# Properties predicted by machine learning for possibly hypothetical materials (not calculations)

With ML-r2SCAN, we obtain for As₃Be₃ClNa₄O₁₂ (P-43n) a vib. free energy (1000 K) of -191 meV atom⁻¹.
Calculations on the lanthanum scandium chloride La₂ScCl₉ (Fmmm) with ML-r2SCAN yield a vib. free energy (1000 K) of -430 meV atom⁻¹.
With ML-r2SCAN, we obtain for the cobalt osmium fluoride Co₃OsF₇ (P4₂/mnm) a vib. free energy (1000 K) of -292 meV atom⁻¹.
Calculations on Bi₂O₆Se (Pca2₁) with ML-r2SCAN yield a vib. free energy (1000 K) of -261 meV atom⁻¹.
With ML-r2SCAN, we obtain for the Ir-Pd compound Ir₃Pd₂ (P4/mbm) a vib. free energy (1000 K) of -423 meV atom⁻¹.
Calculations on iron monoselenide (P6₃/mmc) with ML-r2SCAN yield a vib. free energy (1000 K) of -430 meV atom⁻¹.
With ML-r2SCAN+U, we obtain for CaNiO₇P₂ (P-1) a vib. free energy (1000 K) of -152 meV atom⁻¹.
Calculations on the magnesium nickel arsenide Mg₆Ni₁₆As₇ (Fm-3m) with ML-r2SCAN yield a vib. free energy (1000 K) of -361 meV atom⁻¹.
With ML-r2SCAN+U, we obtain for CrGaO₆Sc₂ (P-1) a vib. free energy (1000 K) of -177 meV atom⁻¹.
Calculations on Ba₅PoTe₄ (Immm) with ML-r2SCAN+rVV10 yield a vib. free energy (1000 K) of -580 meV atom⁻¹.
Calculations on C16H12CoO6 (P21/c) with ML-r2SCAN yield a vib. free energy (1000 K) of 43 meV atom⁻¹.
Calculations on BrLi₃O₉Si₃Sn (C2/m) with ML-r2SCAN yield a vib. free energy (1000 K) of -167 meV atom⁻¹.